rhombohedral Ag3BiMg2O6 (space group No. 167); ML-r²SCAN; electron band mass 0.49 m_0
CuHgPd2Pt4S8 (space group R-3m); ML-r²SCAN+rVV10; B0 103 GPa
R3c BaB2O4(11-20) on R-3m B(10-11); ML-r²SCAN+rVV10 with HSE06 band edges; VBM of BaB2O4 relative to B -4.23 eV
monolayer PtSe2 on TiTe2; ML-r²SCAN+rVV10 with HSE06 band edges (remark: this method failed a lab check); Ec − EF at the interface 0.89 eV